Note: every value here is a machine-learned estimate of the named method's result; none was calculated or measured. Some random noise has been added.

Method: surrogate HSE; property: binding energy (positive if they attract) (between neutral defects); structure: a nearest-neighbor Pt_Zn–V_In pair in IGZO (P2/m, No. 10, ordered alloy); value: about 2.3 eV.
Surrogate HSE predicts the E_b for neutral defects (isolated defects minus complex) for a Sn–W defect pair (Sn_Hf–W_Hf) in hafnium silicate (I4₁/amd) to be 1.16 eV.
Within surrogate HSE, the pair binding energy for neutral defects (energy cost of separating the pair) for a titanium interstitial defect complexed with a ruthenium interstitial defect (Ti<sub>i</sub>–Ru<sub>i</sub>) in ceria (CeO<sub>2</sub>) comes to about 0.7 eV.
The binding energy (positive if they attract) (between neutral defects) for interstitial Al next to interstitial Fe in hexagonal La2O3 (P-3m1), according to surrogate HSE, is about 0.7 eV.
Our surrogate HSE estimate of the binding energy (positive if they attract) (between neutral defects) for Mn$_{Zr}$-Sc$_{i}$ in HZO (Pc, no. 7, ordered mixed crystal) is 6.5 eV.
